Surrogate-model predictions

crystal & symmetry & system & functional & remark & result \\
\hline
monoclinic ZrO2 & - & first-neighbour pair formed by S on the O sublattice and one Ba atom in place of a host Zr atom & estimated HSE06 & shallow levels aren't counted & transition level above valence band (+2/0) 2.09 eV \\
HfO2 & Pca21 & La_Hf-Hf_i pair & ML-predicted HSE06 & shallow levels aren't counted & thermodynamic -3/-4 level above the valence band 5.95 eV \\
α-quartz SiO2 & P3221 & first-neighbour pair formed by one As atom in place of a host Si atom and an interstitial Na atom & ML-HSE06 & shallow levels aren't counted & +2/+1 ionization level above the VBM 2.86 eV \\
Ge-I & - & complex of P at a Ge site and Te replacing a Ge atom & estimated HSE06 & shallow levels aren't counted & E(+2/+1) − E_VBM 0.15 eV \\